Estimates, from a fitted model

Columns: ML-estimated energy gap [eV]; ML-estimated thermal conductivity λ [W m⁻¹ K⁻¹]
In3.89C2.83N0.17 | 1.01, 6.9
MgClF | 8.65, 5.9
Rb6MgSe4 | 2.57, 0.85
CsP2S6Sb | 2.85, 0.82
Cs2PbBr6 | 2.27, 0.424
CaZn3O4 (P63mc, hexagonal) | 3.64, 7.9
Ca2MgGe2O7 | 5.49, 2.35
ScTlSeS | 1.18, 1.27
DyTlTe2 | 0.95, 0.92
MgZn0.01Hg2.99Te4 | 0.44, 0.91
Na3Cd3Ni2Br13 | 2.91, 0.74
Nd2Ta2Fe2Te2O15 | 2.43, 1.63
Mg2AlNO2 | 5.51, 8.3
SmAgTeS | 1.59, 0.79
Mg2SnSe4 | 1.77, 1.33
Mn0.64Zn0.36SiN2 | 3.70, 8.4
MgTb2Se4 (Fd-3m, cubic) | 2.42, 2.27
Rb2HgSiTe4 | 1.40, 0.472
TiCo0.37Ni0.63O3 | 2.27, 3.50
NdCo0.8Rh0.2O2.985 | 0.68, 2.89
InGe2SbTe4Se | 0.67, 0.51
Fe2.85Al0.045B0.005O4 | 2.03, 8.6
Na0.1Li0.9H6NO6 | 4.54, 1.10
Hg2NBr | 2.08, 1.05